formula & space group & method & remark & magnetic moment [μ_B/atom] \\
\hline
Cu15Se8 & P4/nmm & ML-PBEsol & - & 0.00 \\
GaMoSc2 & Fm-3m & ML-r²SCAN & - & 0.00 \\
Cd7LiO32Sr24 & R3m & ML-r²SCAN & - & 0.01 \\
LiO4Ru & Cmmm & ML-r²SCAN & - & 0.00 \\
GeO6Ti2 & P-31m & ML-HSE06 & - & 0.00 \\
Ra10Y6Si13N30 & P1 & ML-r²SCAN & - & 0.00 \\
Ba12Cr2O15 & C2/m & ML-r²SCAN & - & 0.00 \\
Sr2FeIr3O12 & R-3m & ML-r²SCAN & - & 0.00 \\
CoK6NiO6 & P-1 & ML-r2SCAN+U & - & 0.00 \\
CeLaO2Os2V2 & P4mm & ML-r²SCAN & - & 0.00 \\
BLa6N3O6 & Cmcm & ML-r²SCAN & - & 0.00 \\
ordered ScAl1.5Ga0.5Si5 & P2/c & ML-r²SCAN & - & 0.00 \\
CaFe2K3O12P3 & R-3c & ML-r2SCAN+U & - & 0.00 \\
InScTi & R3m & ML-r²SCAN & - & 0.00 \\
AlCo3LaO12Tc3 & R-3 & ML-HSE06 & - & 0.00 \\
C4HfSc4 & R-3m & ML-r²SCAN & - & 0.00 \\
Ge2Ti5W & I4/mmm & ML-r²SCAN & - & 0.00 \\
ordered K0.5Na0.5MoO3 & Pm-3m & ML-r2SCAN+rVV10 & - & 0.00 \\
BrDyO & P4/nmm & ML-HSE06+D3 & 4f moments left out & 0.00 \\
C2H7ClN4S & P2_1/c & ML-r2SCAN+rVV10 & - & 0.00 \\
BiO8Rb3V2 & P-3m1 & ML-r²SCAN & - & 0.00 \\
Cd3Ga3HfN4O6Ta & P-1 & ML-r2SCANh & - & 0.00 \\
Ac9Mo5O32TaZn & P2 & ML-PBEsol & - & 0.00 \\
AlB5Ti4 & Cmcm & ML-r²SCAN & - & 0.00 \\
SnTi2GeO6 & R3 & ML-r²SCAN & - & 0.00 \\
AlFe2Pd5 & P4/mmm & ML-r²SCAN & - & 0.68 \\
Cu7Mn & Cmmm & ML-r²SCAN & - & 0.00 \\
Ag2F6Np & P-62m & ML-r²SCAN & - & 0.32 \\
NaAl2TiSiN5 & Pm & ML-r²SCAN & - & 0.00 \\
ordered ZnIn0.75Ga0.25PTe & R3m & ML-r²SCAN & - & 0.00 \\
Sc4Mo3Ir3N12 & P-1 & ML-r²SCAN & - & 0.00 \\
MgPtGa2O6 & I212121 & ML-r2SCAN+U & - & 0.00 \\